Surrogate-model predictions

estimated r²SCAN+rVV10 predicts that tetragonal tribarium silicate (112) with a silica(001) [I4̄2d] overlayer has a work of separation of 1.52 J m⁻².
estimated r²SCAN+rVV10 gives Ibam SiS2(010) on Pnma Sb2Se3(100) a work of separation of 0.19 J m⁻².